Machine-learning estimates for possibly hypothetical materials:

[ML-PBEsol] Be8TeO32S7 (Cmm2): Young's modulus = 67 GPa
[ML-r2SCAN] Tb8Mg14Sn3Ge9 (terbium magnesium tin germanide) (C2/m): Young's modulus = 115 GPa
[ML-r2SCAN+rVV10] lithium sulfide (P4/nmm): Young's modulus = 73 GPa
[ML-r2SCAN] Mg3Si (magnesium silicide) (Pnma): Young's modulus = 67 GPa
[ML-r2SCAN] Ta2PtZn intermetallic (Amm2): Young's modulus = 229 GPa
[ML-r2SCAN] TiTaNi6 (P4/mmm): Young's modulus = 253 GPa
[ML-r2SCAN+rVV10] LiSbAs (P213): Young's modulus = 40 GPa
[ML-r2SCAN] MnPd2 intermetallic (Fm-3m): Young's modulus = 150 GPa
[ML-r2SCAN] CsMg4P3 (P4/mmm): Young's modulus = 56 GPa
[ML-r2SCAN] F6As (Pm-3m): Young's modulus = 15 GPa
[ML-r2SCAN] La2OsGa8 (P4/mmm): Young's modulus = 127 GPa
[ML-r2SCAN] GaTa4C2P (P-6m2): Young's modulus = 336 GPa
[ML-r2SCAN] HfTi3Mn8Sn8 intermetallic (Immm): Young's modulus = 120 GPa
[ML-r2SCAN] Hf8C3N4 (R-3m): Young's modulus = 415 GPa
[ML-PBEsol] Ti2Si3 (titanium silicide) (Fmmm): Young's modulus = 245 GPa
[ML-r2SCAN+rVV10] Ge2SbSe3 (P21/m): Young's modulus = 36 GPa
[ML-r2SCAN+U] BaMnO2 (barium manganese oxide) (I-42d): Young's modulus = 77 GPa
[ML-r2SCAN] YZr6N9 (yttrium zirconium nitride) (P-31m): Young's modulus = 228 GPa
[ML-r2SCAN+rVV10] BaMgBeS3 (barium magnesium beryllium sulfide) (Imm2): Young's modulus = 87 GPa
[ML-LDA] Zr3Au3B5 (zirconium gold boride) (P3m1): Young's modulus = 235 GPa
[ML-r2SCAN] W5ReSi12 (tungsten rhenium silicide) (Cmmm): Young's modulus = 464 GPa
[ML-r2SCAN] Ga2CaCl8 (gallium calcium chloride) (P-3m1): Young's modulus = 12 GPa
[ML-r2SCAN] La3Al13Cr2Cu3 intermetallic (Pmma): Young's modulus = 153 GPa
[ML-r2SCAN] Sc3Ti12MnC16 (scandium titanium manganese carbide) (Im-3m): Young's modulus = 419 GPa